Machine-learning estimates for materials that may not exist (not first-principles results)

In0.6875Al0.3125As0.875Sb0.125/GaSb heterojunction (substrate: InAs(110)); ML-HSE06+SOC (remark: this method failed a lab check); hole barrier from the first layer into the second -0.61 eV
Ag2FSiTe3N in Cm, monoclinic, (11-2) facet; ML-r²SCAN+rVV10; surface energy 0.33 J/m²